Estimates for ideal, clean interfaces

At the surrogate r2SCAN+rVV10 level, P-62m Pd2Si(10-10) on I-42d CuBS2(110) (remark: this method failed a lab check: work of separation) shows a work of separation of 1.06 J/m².
At the surrogate r2SCAN+rVV10 level, TiN (001) in contact with PdSi (011) (remark: this method has passed no lab check, and failed one on pairs that react) shows a work of separation of 1.65 J/m².